{"formula": "Sc₄CP (101̄) surface", "sg": "C2/c", "xc": "ML-r2SCAN", "work function Φ [eV]": 3.14}
{"formula": "Ti₅Ge₃/BAs(001)", "xc": "ML-r2SCAN", "interface energy [J/m²]": 0.87}
{"formula": "CaCo₃B (111) surface", "sg": "Pm3̄m", "xc": "ML-RPBE", "N adsorption energy (RPBE) [eV]": -1.36}
{"formula": "In(101) on TeO2(101) (paratellurite structure)", "xc": "ML-r²SCAN+rVV10", "remark": "this method failed a lab check", "interface separation energy [J/m²]": 0.56}